A machine-learned model estimated all of the following values to approximate the stated functional; they are not calculations or measurements. Some random noise has been added.

The entry for Sb(0001) on RuB2(110) with carbon at a coverage of 2.12 ML trapped beneath the film (remark: not checked against measurements) records the ML-predicted DFT (r2SCAN) interfacial work of separation (both surfaces relaxed, impurity retained by the one that binds it more strongly) as about 0.54 J/m².
The ML-predicted DFT (r2SCAN) interface segregation energy (referenced to the dopant inside the semiconductor, negative if the best interface site attracts it) for the magnesium-on-Si substitution at the interface of Ta5Si3 on SiGe(100) (remark: an idealized interface) is about -2.07 eV.
Question: For the Y(0001)/Mo-terminated Mo2B(001) boundary decorated with chlorine at 5.4 atoms per nm² (remark: this method has passed no lab check, and failed one on pairs that react), what is the relaxed separation energy per unit area in ML-predicted r²SCAN+rVV10? Answer: about 1.2 J/m².
Our ML-predicted hybrid DFT (HSE06) estimate of the E_bind (neutral pair from neutral constituents, energy cost of separating the pair) for a Pt–Nb defect pair (Pt_N–Nb_i) in sinoite (disilicon dinitride oxide) is 3.4 eV.
The predicted interface segregation energy (referenced to the dopant inside the semiconductor, negative if the best interface site attracts it) for an interstitial manganese atom at the plane of contact between Rh and Si(111) (remark: an idealized interface), using ML-predicted DFT (r2SCAN), is -2.96 eV.
ML-predicted hybrid DFT (HSE06) pair binding energy (neutral pair from neutral constituents, energy released on pairing) for the Nb_i-Au_Si associate in Si-I: 1.6 eV.
If ML-predicted hybrid DFT (HSE06) is used for ruthenium at an interstitial site added to a vacancy whose nearest neighbours include three Te in silicon, the resulting attachment energy (one extra neutral interstitial joining a neutral cluster, positive if bound) is about 1.27 eV.
Here the segregation energy per atom (most stable interface position minus a position inside the semiconductor) for an interstitial zinc atom at the interface between Ti2Ga3 and Si(111) (remark: an idealized interface) is given by ML-predicted DFT (r2SCAN) as -2.84 eV.
The ML-predicted DFT (r2SCAN) value of the segregation energy (dopant energy at the best interface site minus that inside the semiconductor) for carbon on the Si sublattice at an interface site in the Er5Si3/Si(111) stack (remark: an idealized interface) is -0.8 eV.
The binding energy (positive if they attract) (between neutral defects) obtained with ML-predicted hybrid DFT (HSE06) for the P_{Ge}–Fe_{Si} complex in zinc blende Si0.5Ge0.5 (ordered arrangement of the alloy atoms) is 2.42 eV.
The ML-predicted DFT (r2SCAN) interface segregation energy (lowest-energy interface site minus semiconductor bulk site) for interstitial iron at the interface of SiGe(100) with an overlayer of Ca5Ge3 (remark: an idealized interface) is -0.67 eV.
Question: For the RuAl(110)/RuB2(210) interface with 2.6 boron atoms per square nanometre (remark: this method has passed no lab check, and failed one on pairs that react), what is the film-substrate work of separation (including relaxation, with the impurity remaining on the surface where it is more stable) in ML-predicted r²SCAN+rVV10? Answer: 3.7 J/m².
Within ML-predicted hybrid DFT (HSE06), the binding energy (positive if they attract) (between neutral defects) for a substitutional indium dopant complexed with a substitutional manganese dopant (In<sub>Si</sub>–Mn<sub>Si</sub>) in diamond cubic silicon (#227) comes to 0.3 eV.
Turning to Cl on O's site next to interstitial F in anatase TiO2 (I41/amd), the ML-predicted hybrid DFT (HSE06) association energy for neutral defects (isolated defects minus complex) amounts to about 3.11 eV.
The table lists the ML-predicted hybrid DFT (HSE06) binding energy Eb for neutral pair from neutral constituents (positive if bound) for Te on Si's site next to interstitial Na in diamond cubic Si (Fd-3m) as about 0.2 eV.
The predicted relaxed separation work for Sr(111) bonded to Ta2C(01-11) with 4.3 atoms/nm² of chlorine in between (remark: this method has passed no lab check, and failed one on pairs that react), using ML-predicted r²SCAN+rVV10, is 1.56 J/m².
In ML-predicted hybrid DFT (HSE06), the binding energy (> 0 is attractive) for neutral defects associated with the Si_As–W_Ga pair in CuAu-I ordered In₀.₅Ga₀.₅As (P4̄m2, long-range-ordered alloy) is 0.4 eV.
In the case of the complex formed by Cu in an interstitial position and Ti in an interstitial position in alpha-GaN, the binding energy of the complex (neutral pair from neutral constituents, positive = bound) from ML-predicted hybrid DFT (HSE06) is about 1.0 eV.
